compound & space group & method & remark & result \\
\hline
β-(Al$_{x}$Ga$_{1-x}$)$_{2}$O$_{3}$ (x = 0.625)/β-(Al$_{x}$Ga$_{1-x}$)$_{2}$O$_{3}$ (x = 0.375) heterostructure, coherently strained to (001)-oriented β-Ga$_{2}$O$_{3}$ & - & an ML model of a dielectric-dependent hybrid+SOC & this method failed a lab check & hole barrier from the first layer into the second -0.14 eV \\
YGeF$_{7}$ & #4 & ML-HSE & - & electronic permittivity 2.11 \\
hexagonal GaN(11-20) covered by In$_{2}$Se$_{3}$(10-10) & - & ML-r²SCAN+rVV10 & this method failed a lab check & work of separation 0.82 J/m² \\
VNi$_{3}$(101)/Ag$_{2}$SeO$_{4}$(011) & - & ML-r²SCAN+rVV10 with HSE06 band edges & this method failed a lab check & electron barrier 0.01 eV \\